Rough figures, taken from calculations and perturbed at random.

We report the approximate HSE06 binding energy for p-type limit, EF = Ev (isolated defects minus complex) for a pair made of a carbon atom occupying a silicon lattice site and an arsenic atom occupying a silicon lattice site in alpha-quartz silica (P3_221, trigonal) as about -0.49 eV.
If approximate r²SCAN (VASP, unrelaxed, k points: 2) is used for Si0.5Ge0.5 contacted by amorphous Ti0.50(Si,Ge)0.50 (sample 1) with Al in place of Ge at site 3 of plane 4 (neighboring atoms: 2 Ge, 2 Si), the resulting dopant segregation energy referenced to the bulk is about -0.1 eV.
In approximate HSE06 + SOC, the electron barrier height shift associated with C-doped a-Ti0.50Si0.50/Si contact sample 14 (dopant on Si site 4, layer 2, coordination: 3 Ti + 3 Si) is about 0.17 eV.
Result for BiOCl on InSe (remark: this method failed a lab check: barrier for holes), approximate r²SCAN+rVV10 with HSE06 band edges level, valence-band offset (InSe minus BiOCl): about 1.7 eV.
Note on diffusion of nickel-site gallium via nickel vacancies in Ni (nickel) (Fm-3m, cubic, fcc): highest saddle-point energy for solute jumps with approximate r²SCAN is 0.93 eV.
Here the binding energy for EF = Ev + Eg/2 (isolated defects minus complex) for a pair made of a missing silicon atom and a chlorine atom occupying a carbon lattice site in 4H-silicon carbide (remark: v_Si can rearrange into a lower defect) is given by approximate HSE06 as about 5.52 eV.
Property: electron barrier height shift; system: the P dopant occupying Si site 2 in the film of an a-Ti0.50(Si,Ge)0.50-on-Si0.5Ge0.5 contact (coordination 1 Ti + 2 Ge + 2 Si, sample 15); approximate r²SCAN (VASP, relaxed) value: about 0.0 eV.
Within approximate r²SCAN, the highest saddle-point energy for solute jumps for Cr migration by the vacancy mechanism in NiSi (Pnma, orthorhombic, on Ni's site, paired with a vacancy of Ni) comes to 2.03 eV.
Using approximate r²SCAN, we find that the energy of partitioning from GaN into Al0.25Ga0.75N for substitutional In on the Al or Ga site at the Al0.25Ga0.75N/GaN(0001) heterointerface (2.85×10¹⁴ cm⁻²) is about 0.05 eV.
